Neural-network predictions for materials that may not exist (not calculations):

With ML-r²SCAN+rVV10, we obtain for bilayer GeBi2Te4 (remark: this method failed a lab check) a work of separation W_sep of 0.314 J/m^2.

With ML-r²SCAN+rVV10, we obtain for a bilayer of Nb2O5 (remark: this method failed a lab check) a work of separation W_sep of 0.435 J/m^2.

Calculations on a bilayer of TaMgTe5 with ML-r²SCAN+rVV10 (remark: this method failed a lab check) yield a work of separation W_sep of 0.334 J/m^2.

With ML-r²SCAN+rVV10, we obtain for bilayer MgIn2Se4 (remark: this method failed a lab check) a work of separation W_sep of 0.256 J/m^2.

Calculations on a bilayer of CuC6N6H4O2 with ML-r²SCAN+rVV10 (remark: this method failed a lab check) yield a work of separation W_sep of 0.263 J/m^2.

Calculations on a bilayer of CoC2O2S2 with ML-r²SCAN+rVV10 (remark: this method failed a lab check) yield a work of separation W_sep of 0.213 J/m^2.

Calculations on bilayer HfNI with ML-r²SCAN+rVV10 (remark: this method failed a lab check) yield a work of separation W_sep of 0.277 J/m^2.

With ML-r²SCAN+rVV10, we obtain for a bilayer of PbO (remark: this method failed a lab check) a work of separation W_sep of 0.352 J/m^2.

Calculations on a bilayer of HfTe3 with ML-r²SCAN+rVV10 (remark: this method failed a lab check) yield a work of separation W_sep of 0.381 J/m^2.

Calculations on a bilayer of TlClO2 with ML-r²SCAN+rVV10 (remark: this method failed a lab check) yield a work of separation W_sep of 0.373 J/m^2.

With ML-r²SCAN+rVV10, we obtain for a bilayer of Ti2GaS2 (remark: this method failed a lab check) a work of separation W_sep of 0.405 J/m^2.

Calculations on bilayer TlHCl with ML-r²SCAN+rVV10 (remark: this method failed a lab check) yield a work of separation W_sep of 0.315 J/m^2.

With ML-r²SCAN+rVV10, we obtain for a bilayer of CsHg5Cl11 (remark: this method failed a lab check) a work of separation W_sep of 0.375 J/m^2.

Calculations on a bilayer of WAg2Se4 with ML-r²SCAN+rVV10 (remark: this method failed a lab check) yield a work of separation W_sep of 0.280 J/m^2.

Calculations on bilayer PtTeS3 with ML-r²SCAN+rVV10 (remark: this method failed a lab check) yield a work of separation W_sep of 0.354 J/m^2.

With ML-r²SCAN+rVV10, we obtain for a bilayer of Cr3Cl4 (remark: this method failed a lab check) a work of separation W_sep of 0.235 J/m^2.

With ML-r²SCAN+rVV10, we obtain for bilayer Cu3Te2O6Br2 (remark: this method failed a lab check) a work of separation W_sep of 0.272 J/m^2.

With ML-r²SCAN+rVV10, we obtain for a bilayer of InSb2Te4Cl (remark: this method failed a lab check) a work of separation W_sep of 0.304 J/m^2.

Calculations on a bilayer of Cu2WS4 with ML-r²SCAN+rVV10 (remark: this method failed a lab check) yield a work of separation W_sep of 0.274 J/m^2.

With ML-r²SCAN+rVV10, we obtain for bilayer MgCu3Cl2(OH)6 (remark: this method failed a lab check) a work of separation W_sep of 0.740 J/m^2.

With ML-r²SCAN+rVV10, we obtain for bilayer ScAgP2Se6 (remark: this method failed a lab check) a work of separation W_sep of 0.253 J/m^2.

With ML-r²SCAN+rVV10, we obtain for a bilayer of Hf2PS2 (remark: this method failed a lab check) a work of separation W_sep of 0.324 J/m^2.

With ML-r²SCAN+rVV10, we obtain for bilayer Zr5P2S4 (remark: this method failed a lab check) a work of separation W_sep of 0.374 J/m^2.

Calculations on a bilayer of FeBr3 with ML-r²SCAN+rVV10 (remark: this method failed a lab check) yield a work of separation W_sep of 0.202 J/m^2.

With ML-r²SCAN+rVV10, we obtain for bilayer ZrTe3 (remark: this method failed a lab check) a work of separation W_sep of 0.376 J/m^2.

With ML-r²SCAN+rVV10, we obtain for bilayer Li2SeO3 (remark: this method failed a lab check) a work of separation W_sep of 0.254 J/m^2.

Calculations on a bilayer of InGeTe3 with ML-r²SCAN+rVV10 (remark: this method failed a lab check) yield a work of separation W_sep of 0.264 J/m^2.

With ML-r²SCAN+rVV10, we obtain for bilayer PdSeS (remark: this method failed a lab check) a work of separation W_sep of 0.413 J/m^2.

Calculations on 2L-ThCl3 (SG 151) with ML-r²SCAN+rVV10 (remark: this method failed a lab check) yield a work of separation W_sep of 0.239 J/m^2.

With ML-r²SCAN+rVV10, we obtain for a bilayer of ZnBr2 (remark: this method failed a lab check) a work of separation W_sep of 0.189 J/m^2.

Calculations on bilayer VPd2Te3 with ML-r²SCAN+rVV10 (remark: this method failed a lab check) yield a work of separation W_sep of 0.427 J/m^2.

With ML-r²SCAN+rVV10, we obtain for bilayer Ta2Se2O7F2 (remark: this method failed a lab check) a work of separation W_sep of 0.458 J/m^2.